Rough figures, taken from calculations and perturbed at random

| formula | symmetry | system | functional | remark | result |
|---|---|---|---|---|---|
| zinc-blende indium phosphide | - | Sn substituting for In neighboring N substituting for P (Sn_In–N_P) | approximate HSE | - | complex binding energy (isolated defects minus complex) for neutral pair from neutral constituents 0.2 eV |
| magnesium oxide (MgO) | Fm-3m, No. 225 | Ti substituting for Mg neighboring Al substituting for Mg (Ti_Mg–Al_Mg) | approximate HSE | - | complex binding energy (isolated defects minus complex) for Al_Mg^{+} + Ti_Mg^{2+} -> (Al_Mg-Ti_Mg)^{3+} -0.67 eV |
| BN | P63/mmc | As migration by the interstitial mechanism, hexagonal, charge +1, unpaired electrons: 2 | approximate HSE | - | energy barrier for migration within the (0 0 1) plane 0.16 eV |
| beta-gallium oxide | - | Mg substituting for Ga neighboring Al substituting for Ga (Mg_Ga–Al_Ga) | approximate HSE | - | donor level (+/0) above E_v 0.63 eV |
| cubic scandium oxide | - | O-site vacancy neighboring an O-site vacancy (V_O–V_O) | approximate HSE | - | acceptor level (0/-) above E_v 5.54 eV |
| monoclinic hafnium oxide | P21/c, No. 14 | interstitial O neighboring Sn substituting for Hf (O_i–Sn_Hf) | approximate HSE | - | double donor level (2+/+) above E_v 0.77 eV |
| zirconia (ZrO2) | P21/c, No. 14 | interstitial H (H_i) diffusion, monoclinic, charge state +1 | approximate r²SCAN | - | energy barrier for migration within the (1 0 0) plane 0.22 eV |
| carbon (C) | Fd-3m, No. 227 | interstitial Fe (Fe_i) diffusion, diamond-cubic, charge state 0, unpaired electrons: 2 | approximate HSE | - | E_m (3D) 1.22 eV |
| alumina (Al2O3) | R-3c, No. 167 | interstitial Li (Li_i) diffusion, corundum, charge state +1 | approximate r²SCAN | - | energy barrier for migration within the (0 0 1) plane 2.61 eV |
| ordered Hf0.5Zr0.5O2 | Pc, No. 7 | Si substituting for Hf neighboring N substituting for O (Si_Hf–N_O), alloy with ordered site occupancy | approximate HSE | - | complex binding energy (isolated defects minus complex) for Fermi energy at mid-gap 0.42 eV |
| Ge | Fd-3m | Ta migration by the interstitial mechanism, diamond-cubic, charge +2, unpaired electrons: 3 | approximate r²SCAN | - | E_m (3D) 0.84 eV |
| rhombohedral LaAlO3 | R-3c | Ca on La's site next to Ca on La's site | approximate HSE | - | complex binding energy (isolated defects minus complex) for Fermi energy at the valence band edge -0.19 eV |
| wurtzite zinc oxide | - | O-site vacancy neighboring Cu substituting for Zn (V_O–Cu_Zn) | approximate HSE | - | double donor level (2+/+) above E_v 2.51 eV |
| 4H-silicon carbide | - | F interstitial defect neighboring Ga substituting for Si (F_i–Ga_Si) | approximate HSE | - | complex binding energy (isolated defects minus complex) for Ga_Si^{-} + F_i^{+} -> (Ga_Si-F_i)^{0} 0.86 eV |
| zinc-blende GaAs | F-43m | As on Ga's site next to O on As's site | approximate HSE | - | complex binding energy (isolated defects minus complex) for neutral pair from neutral constituents 1.84 eV |
| lanthanum oxide (La2O3) | P-3m1, No. 164 | interstitial Au (Au_i) diffusion, hexagonal, charge state -1 | approximate r²SCAN | In r2SCAN a form with the displaced host atom further from the guest, or the host further rearranged, lies up to 0.2 eV below the lowest compact form | energy barrier for migration within the (0 0 1) plane 0.49 eV |
| wurtzite gallium nitride | P63mc, No. 186 | Zn substituting for Ga neighboring In substituting for Ga (Zn_Ga–In_Ga) | approximate HSE | - | complex binding energy (isolated defects minus complex) for Fermi energy at mid-gap 0.25 eV |
| zircon-type hafnium silicate | - | P substituting for Si neighboring Al substituting for Si (P_Si–Al_Si) | approximate HSE | - | complex binding energy (isolated defects minus complex) for Fermi energy at the valence band edge -0.46 eV |
| quartz (silica) | P3221, No. 154 | F interstitial defect neighboring Mg substituting for Si (F_i–Mg_Si) | approximate HSE | Mg_Si–F_i can rearrange into a lower defect; F_i can rearrange into a lower defect | complex binding energy (isolated defects minus complex) for Mg_Si^{-} + F_i^{-} -> (Mg_Si-F_i)^{2-} 0.49 eV |
| molybdenum (Mo) | Im-3m, No. 229 | migration of the Ag_Mo–V_Mo pair, bcc | approximate r²SCAN | - | E_m (3D) 2.04 eV |
| zinc-blende Si0.5Ge0.5 | F-43m, No. 216 | Sb substituting for Si neighboring B substituting for Si (Sb_Si–B_Si), alloy with ordered site occupancy | approximate HSE | B_Si(-1) can rearrange into a lower defect | complex binding energy (isolated defects minus complex) for neutral pair from neutral constituents 1.61 eV |
| IGZO (InGaZnO4) | P2/m, No. 10 | antisite Zn on the Ga sublattice neighboring antisite Ga on the Zn sublattice (Zn_Ga–Ga_Zn), alloy with ordered site occupancy | approximate HSE | - | complex binding energy (isolated defects minus complex) for Fermi energy at the conduction band edge 0.63 eV |
| WSe2 | P63/mmc | Be migration by the interstitial mechanism, bulk 2H, charge +2 | approximate r²SCAN | - | energy barrier for migration within the (0 0 1) plane 0.36 eV |
| rutile (titanium dioxide) | - | Nb substituting for Ti neighboring F substituting for O (Nb_Ti–F_O) | approximate HSE | sensitive to the host's soft mode | complex binding energy (isolated defects minus complex) for F_O^{+} + Nb_Ti^{+} -> (F_O-Nb_Ti)^{2+} -0.26 eV |